Output of a DFT surrogate for materials that may not exist (not simulated directly).

ML-r2SCAN+rVV10 shifted to the HSE06 gap run on cesium hexabromoplatinate(IV) [Fm-3m] finished: direct-transition absorption coefficient α(589 nm) = 0.0 per μm
ML-r2SCAN shifted to the HSE06 gap run on C1 N4 Zr2 [P-3m1] finished: direct-transition absorption coefficient α(589 nm) = 0.0 per μm
ML-r2SCAN+rVV10 shifted to the HSE06 gap run on Br1 Pa1 Rb1 Te2 [P2_1/m] finished: direct-transition absorption coefficient α(589 nm) = 0.0 per μm
ML-r2SCAN shifted to the HSE06 gap run on Ag2YScTe4 (silver yttrium scandium telluride) [P2_1/c] finished: direct-transition absorption coefficient α(589 nm) = 10.8 per μm